Surrogate-model predictions

Compound & Theory & Work of interfacial separation [J/m2] \\
\hline
Fm-3m Cu(110)/P21212 Pd7Se4(110) interface & estimated r²SCAN+rVV10 & 2.65 \\
Pnma CaSnO3(100)/Pnma LaScO3(100) interface & estimated r²SCAN+rVV10 & 3.09 \\